Estimated by a model fitted to DFT

Task: estimate the estimated r2SCAN+rVV10 result for Hf (0001) with a NbAs₂ (20-1) overlayer.
Answer: work of separation 4.1 J/m^2